Ni6Pd2Si (P-3m1, no. 164) / ML-DFT-r2SCAN / bulk elastic modulus 205 GPa
Rb2Cd4MnO4(ClO4)(OH)8 (P1) / ML-DFT-r2SCAN / bulk elastic modulus 26 GPa
Hf2In2Rh3 (Pn-3m, no. 224) / ML-DFT-r2SCAN / bulk elastic modulus 162 GPa
BeCo2Ge3As6 (P21/c) / ML-r2SCAN+rVV10 / bulk elastic modulus 101 GPa
Al8Ir16Mg21Y3 (P6_3mc, no. 186) / ML-DFT-r2SCAN / bulk elastic modulus 117 GPa
CRhZn (P3m1, no. 156) / ML-DFT-r2SCAN / bulk elastic modulus 187 GPa
Pm4S2Zn (Cmcm, no. 63) / ML-r2SCAN+rVV10 / bulk elastic modulus 71 GPa
Y6Ru2WO15 (P1) / ML-DFT-r2SCAN / bulk elastic modulus 170 GPa